# Surrogate-model predictions (not calculations)

With ML-r2SCAN, we obtain for La3Au4Si4 (space group Immm) a transverse speed of sound of 2.36 km s⁻¹.
With ML-r²SCAN+rVV10, we obtain for bismuth magnesium aluminum telluride (BiMg2AlTe2) (space group P2_1) a transverse speed of sound of 1.86 km s⁻¹.
Calculations on indium tin oxide (In4SnO8) (space group R3m) with ML-r2SCAN yield a transverse speed of sound of 2.77 km s⁻¹.
Calculations on intermetallic CeMgSn (space group I4/mmm) with ML-r2SCAN yield a transverse speed of sound of 2.50 km s⁻¹.
Calculations on strontium nickel silver arsenide (Sr3Ni2Ag2As4) (space group P-3m1) with ML-r2SCAN yield a transverse speed of sound of 2.37 km s⁻¹.
With ML-r2SCAN, we obtain for intermetallic Ba2NiIrIn4 (space group Amm2) a transverse speed of sound of 1.82 km s⁻¹.
With ML-r2SCAN, we obtain for Au4PtZn4 (space group I4/mmm) a transverse speed of sound of 1.34 km s⁻¹.
With ML-r2SCAN, we obtain for zinc aluminum fluoride (ZnAlF5) (space group P2_1/c) a transverse speed of sound of 3.15 km s⁻¹.